# Predictions of a model fitted to DFT

crystal  theory  remark  n-type barrier height [eV]
fcc Cu(110)/triclinic In4Sn3O12(100) contact  ML-r2SCAN+rVV10 with HSE06 band edges  this method failed a lab check  -0.4
bcc Nb(111)/hexagonal GaS(0001) contact  ML-r2SCAN+rVV10 with HSE06 band edges  this method failed a lab check  1.2
hexagonal AuSn(10-10)/hexagonal SrP(10-10) contact  ML-r2SCAN+rVV10 with HSE06 band edges  this method failed a lab check  0.5
cubic TiIr3(100)/hexagonal Si3N4(10-10) contact  ML-r2SCAN+rVV10 with HSE06 band edges  this method failed a lab check  3.6
body-centered tetragonal In(001)/orthorhombic KCuO2(010) contact  ML-r2SCAN+rVV10 with HSE06 band edges  this method failed a lab check  0.9
P21/c MoO2(010) on P63/mmc Na3Sb(0001)  ML-r2SCAN+rVV10 with HSE06 band edges  this method failed a lab check  0.8
cubic ZrRh3(111)/trigonal CuScS2(11-20) contact  ML-r2SCAN+rVV10 with HSE06 band edges  this method failed a lab check  0.6
D03 LaMg3(111)/fluorite CaF2(111) contact  ML-r2SCAN+rVV10 with HSE06 band edges  this method failed a lab check  1.8